Predictions of a model fitted to DFT for real and hypothetical materials (not calculations).

potassium sodium lithium oxide K2NaLiO2 [C222], (1 0 1) surface plane / ML-r²SCAN / IP: 2.30 eV
NaPb2NdTi4O12 [Pm], (100) surface / ML-r²SCAN (remark: 4f levels left out) / IP: 5.40 eV
Cs2KGa3I3Br6 (0 1 0) surface [P21/m] / ML-r²SCAN / IP: 6.01 eV
zinc scandium selenide ZnSc2Se4 [Pnma], (0 0 1) surface plane / ML-r2SCAN+rVV10 / IP: 6.11 eV
calcium tungsten oxide Ca2WO4 [Pbca], (0 0 1) surface plane / ML-r²SCAN / IP: 2.25 eV
cesium dysprosium gold selenide CsDyAu2Se5 [Pnma], (0 0 1) surface plane / ML-r2SCAN+rVV10 (remark: 4f levels left out) / IP: 4.78 eV
ordered Ga0.75Al0.25N (1 0 2) surface [I-42m] / ML-r²SCAN / IP: 5.88 eV
sulfur(VI) oxide (1 0 0) surface [I-42d] / ML-r²SCAN / IP: 9.87 eV
cesium lithium niobium oxide Cs2LiNbO4 [Cmc21], (0 1 0) surface plane / ML-r²SCAN / IP: 4.40 eV
magnesium iron tungsten oxide Mg2FeWO6 [P1], (0 1 1) surface plane / ML-r²SCAN / IP: 3.88 eV
Sr3SnSe4 [Pmmm], (112) surface / ML-r2SCAN+rVV10 / IP: 4.18 eV
strontium titanium trioxide (0 1 2) surface [P-1] / ML-r²SCAN / IP: 6.09 eV
Ca2LaYGa2O8 [Pmc21], (210) surface / ML-r²SCAN / IP: 5.65 eV
La2AsO4 (0 0 1) surface [P21/c] / ML-r2SCAN+U+rVV10 / IP: 4.35 eV
gadolinium orthoniobate (1 1 0) surface [Pbcn] / ML-r2SCAN+rVV10 / IP: 6.52 eV
cesium gadolinium niobium oxide Cs3GdNb2O8 [P-3m1], (0001) surface plane / ML-r²SCAN / IP: 5.69 eV
ZnTi(PO4)2 (1 1 -2) surface [C2/m] / ML-r²SCAN / IP: 8.02 eV
hafnium(IV) oxide (1 0 1) surface [I41/amd] / ML-r²SCAN / IP: 7.50 eV
Dy2Hf2O7 pyrochlore (1 1 0) surface / ML-r2SCAN+rVV10 (remark: 4f levels left out) / IP: 5.68 eV
vanadium sulfide V13S16 [P-1], (0 1 1) surface plane / ML-r2SCAN+rVV10 / IP: 5.13 eV
scandium tantalum oxide ScTa3O6 [P-4m2], (1 1 6) surface plane / ML-r²SCAN / IP: 3.66 eV
cadmium beryllium sulfide Cd2BeS3 [Cmc21], (1 0 0) surface plane / ML-r2SCAN+rVV10 / IP: 6.56 eV
sodium gold thorium telluride NaAuThTe3 [Cmcm], (0 1 1) surface plane / ML-r²SCAN / IP: 5.05 eV
Tl2MgNS2F (2 0 1) surface [P-1] / ML-r²SCAN / IP: 5.14 eV
yttrium bismuth oxide Y3BiO6 [Cmc21], (0 1 0) surface plane / ML-r²SCAN / IP: 5.43 eV
Pb3CaO4 [P213], (110) surface / ML-r²SCAN / IP: 4.96 eV
RbBaInWO6 (1 0 0) surface [F-43m] / ML-r²SCAN / IP: 4.43 eV
rubidium yttrium beryllium selenide RbYBe2Se4 [P-3m1], (01-12) surface plane / ML-r2SCAN+rVV10 / IP: 5.00 eV
Hg2GeSe4 [Pnma], (100) surface / ML-r2SCAN+rVV10 / IP: 5.71 eV
AuAsAt (0 0 1) surface [P-1] / ML-r²SCAN / IP: 5.33 eV
barium tin sulfide Ba3SnS5 [I4/mcm], (1 0 0) surface plane / ML-r²SCAN / IP: 4.46 eV
lanthanum bismuth sulfide La3BiS6 [P21/m], (1 0 0) surface plane / ML-r²SCAN / IP: 5.55 eV